* triclinic GeZr3O8 (space group P1), zirconium self-interstitial: ML-DD-RSH-CAM (remark: further charges may be stable) charge-state transition level (0/+) referenced to the VBM 4.87 eV
* wurtzite-stannite Cu2ZnSiS4, phosphorus substitutional on silicon: ML-HSE (remark: further charges may be stable) charge-state transition level (0/+) referenced to the VBM 1.55 eV